Calculated results with some random noise added

crystal; system; method; remark; (+6/+4) level measured from the valence band maximum [eV]
monoclinic HfO2; Ba-on-Hf substitution next to C occupying one O site; approximate HSE06; "the host may rearrange around Ba_Hf–C_O(+6); Ba_Hf–C_O(+6) may not be converged; the host may rearrange around Ba_Hf–C_O(+4); Ba_Hf–C_O(+4) may not be converged"; 0.21